# Approximate values from a learned model

a-Al₀.₅Dy₀.₅O₁.₂₉N₀.₁₄/SiGe interface by ML-r²SCAN with hybrid band edges (remark: a learned potential made the glass; this method failed a lab check; 4f levels left out) => conduction band offset (Al₀.₅Dy₀.₅O₁.₂₉N₀.₁₄ minus SiGe) 2.06 eV
MgGaF5 in C2221, Sn on Ga's site by ML-HSE06 (remark: further charges may be stable) => charge-state transition level (0/-) referenced to the VBM 6.42 eV
In₂NiO₆ in P3̄1m, trigonal by ML-HSE06 => estimated band gap 1.31 eV
V₂Se₉ in P1̄, triclinic, point defect F(Se) by ML-HSE06 (remark: further charges may be stable) => charge-state transition level (0/-) referenced to the VBM 0.70 eV
V4SC3 in P63/mmc, neutral S vacancy, S-rich by ML-r2SCAN => formation energy E_f 2.19 eV
GeCu₃₁S₃₂ in P4̄3m, cubic by ML-r2SCAN => estimated band gap 0.00 eV
Ga₈Pd₃W in Fmm2, orthorhombic by ML-r²SCAN+rVV10 => heat of formation -0.30 eV atom⁻¹
a-Si₂₉N₁₆H₅₅ (at.%, ρ = 2.160 g/cm³) by ML-r²SCAN+rVV10 (remark: a learned potential made the glass) => Young's modulus E 80 GPa